cubic BiAgMg (F-43m) was studied in ML-r2SCAN+rVV10, where its absorption of a small sphere in water (400 to 700 nm) equals 8.47 μm²/μm³.